Task: estimate the ML-r2SCAN+rVV10 shifted to the HSE06 gap result for K4Ba11GaSb9As6 (space group Iba2).
Answer: ideal solar cell efficiency for a 0.5 μm thick absorber with direct absorption only 24.5 %

Q: What does ML-r2SCAN shifted to the HSE06 gap give for KCO2 (space group Cm)?
A: The ideal solar cell efficiency for a 0.5 μm thick absorber with direct absorption only is 0.0 %.

Q: What does ML-r2SCAN shifted to the HSE06 gap with spin–orbit coupling give for Rb2BiSO4(PO4) (space group Ibca)?
A: The ideal solar cell efficiency for a 0.5 μm thick absorber with direct absorption only is 0.0 %.

Task: estimate the ML-r2SCAN+U shifted to the HSE06 gap result for Ca3V2O7 (space group I4/mmm).
Answer: ideal solar cell efficiency for a 0.5 μm thick absorber with direct absorption only 4.8 %

Task: estimate the ML-r2SCAN shifted to the HSE06 gap result for LiLuCr2O8 (space group I-4m2).
Answer: ideal solar cell efficiency for a 0.5 μm thick absorber with direct absorption only 0.6 %

Task: estimate the ML-r2SCAN+U shifted to the HSE06 gap result for H2MnTe2O7 (space group Pnnm, no. 58).
Answer: ideal solar cell efficiency for a 0.5 μm thick absorber with direct absorption only 0.4 %

Q: What does ML-r2SCAN shifted to the HSE06 gap give for Mg2LaRbO4 (space group I-42m, no. 121)?
A: The ideal solar cell efficiency for a 0.5 μm thick absorber with direct absorption only is 0.0 %.

Task: estimate the ML-r2SCAN+rVV10 shifted to the HSE06 gap result for BeKCsCl4 (space group P2_1/m, no. 11).
Answer: ideal solar cell efficiency for a 0.5 μm thick absorber with direct absorption only 0.0 %

Task: estimate the ML-r2SCAN+U shifted to the HSE06 gap result for Mg6LuVO8 (space group Cmmm).
Answer: ideal solar cell efficiency for a 0.5 μm thick absorber with direct absorption only 5.2 %

Q: What does ML-r2SCAN shifted to the HSE06 gap give for GaScO3 (space group I4/mcm, no. 140)?
A: The ideal solar cell efficiency for a 0.5 μm thick absorber with direct absorption only is 0.0 %.

Q: What does ML-r2SCAN shifted to the HSE06 gap give for TaMg2LaN4 (space group Pmn2_1, no. 31)?
A: The ideal solar cell efficiency for a 0.5 μm thick absorber with direct absorption only is 0.2 %.

Task: estimate the ML-r2SCAN+rVV10 shifted to the HSE06 gap result for C6H2Br3NO2 (space group P-1).
Answer: ideal solar cell efficiency for a 0.5 μm thick absorber with direct absorption only 2.1 %

Q: What does ML-r2SCAN+rVV10 shifted to the HSE06 gap give for C11H14AuCl4NOS (space group P-1, no. 2)?
A: The ideal solar cell efficiency for a 0.5 μm thick absorber with direct absorption only is 5.4 %.

Q: What does ML-r2SCAN+rVV10 shifted to the HSE06 gap give for N6H2F4 (space group P2_1/c, no. 14)?
A: The ideal solar cell efficiency for a 0.5 μm thick absorber with direct absorption only is 0.0 %.

Q: What does ML-r2SCAN shifted to the HSE06 gap give for CaCd4F10 (space group R-3m)?
A: The ideal solar cell efficiency for a 0.5 μm thick absorber with direct absorption only is 0.0 %.

Task: estimate the ML-r2SCAN shifted to the HSE06 gap result for Sr3Ca2B3O9F (space group Pnma, no. 62).
Answer: ideal solar cell efficiency for a 0.5 μm thick absorber with direct absorption only 0.0 %